Crystal & Space group & System & Theory & Remark & Result \\
\hline
MgSe–In$_{0.5}$Al$_{0.25}$Ga$_{0.25}$As heterointerface, coherently strained to (001)-oriented InP & - & - & ML-HSE06 + SOC & this method failed a lab check & conduction band discontinuity ΔE$_c$ (positive if higher in In$_{0.5}$Al$_{0.25}$Ga$_{0.25}$As) -0.75 eV \\
orthorhombic Sc$_2$ZrRu & Immm, no. 71 & - & ML-r2SCAN & - & predicted VBM–CBM gap 0.00 eV \\
cubic MnGe & P2$_1$3, no. 198 & - & ML-r2SCAN & - & direction-averaged coefficient of linear thermal expansion (CLTE) at 300 K 27.0 ×10⁻⁶ K⁻¹ \\
Zr3Ir & I-42m & (110) surface & ML-r2SCAN & - & workfunction 3.44 eV \\
Al$_{0.4375}$In$_{0.5625}$Sb–InAs heterointerface, coherently strained to (001)-oriented InSb & - & - & ML-HSE06 + SOC & this method failed a lab check & valence band discontinuity ΔE$_v$ (positive if higher in In$_{0.5625}$Al$_{0.4375}$Sb) 0.07 eV \\
amorphous Li76Al24 oxide & - & - & ML-r2SCAN+rVV10 & a learned potential made the glass & E-modulus 86 GPa \\
monoclinic Mg$_{16}$Hf$_7$TcO$_{32}$ & C2/m, no. 12 & - & ML-r2SCAN & - & hole mass 22.4 mₑ \\
triclinic C$_{16}$H$_{17}$ClO & P-1, no. 2 & - & ML-r2SCAN+rVV10 & - & E$_f$ -0.10 eV per atom \\